Ba3Ga2Te6 (C2/c, monoclinic) by ML-r2SCAN+rVV10 → hole mass 0.73 m_e
TaVW4 (P4/mmm, tetragonal) by ML-DFT (r2SCAN) → bulk modulus 280 GPa
CaPd6Au2 (P42/mnm, tetragonal), (110) facet by ML-RPBE → adsorption energy of OOH by RPBE 3.25 eV
Ti3O4 (Cmmm, orthorhombic), (201) facet by ML-RPBE → adsorption energy of N by RPBE -0.26 eV
NaLiCuAsS4 (I-4) by ML-DD-r2SCANH with spin-orbit coupling → predicted band gap 2.69 eV
Ge8Te7Se (R3m), Te and Ge on each other's sites, charge: 0 by ML-DFT (r2SCAN) → energy to exchange two nearby atoms 1.00 eV
SrLa4CdO8 (P-1) by ML-HSE06 with spin-orbit coupling where it matters, over all directions → mean electron effective mass 0.61 m_e
Nb3Se4 on SiGe(110) by ML-r2SCAN with HSE06 band edges (remark: this method failed a lab check) → electron barrier 0.58 eV
HoHg(110) [Pm-3m] on ScNbO4(010) [P2/c] by ML-r2SCAN+rVV10 (remark: this method failed a lab check) → work of separation 1.82 J/m²
Ac3SiS2 (C2/c, monoclinic), (131) facet by ML-DFT (r2SCAN) → work function 2.43 eV
Ca2SiO4 (P321, trigonal), temperature: 300 by ML-r2SCAN+rVV10 → mean lattice thermal conductivity with one isotope of each element at 300 K by the Boltzmann equation in r2SCAN 2.51 W/(m K)
SrBe4O5 (P21/c, monoclinic), point defect Be_i by ML-hybrid DFT (HSE06) (remark: further charges may be stable) → transition level above valence band (+1/0) 5.39 eV
TiO2/CaO-doped SiO2 glass (8 mol% TiO2 and 6 mol% CaO) by ML-r2SCAN+rVV10 (remark: a learned potential made the glass) → Young's modulus 63 GPa
Ca8Y3ScNb3VO24 (P21/c, monoclinic), (001) facet, from the bulk band edges by ML-hybrid DFT (HSE06) → ionization energy 6.21 eV
La2MgNi4As3 (P-4m2, tetragonal) by ML-DFT (r2SCAN) → shear modulus 51 GPa
Ba2Na5Ce2CuF19 (P-1, triclinic) by ML-DFT (r2SCAN) → formation energy -3.50 eV/atom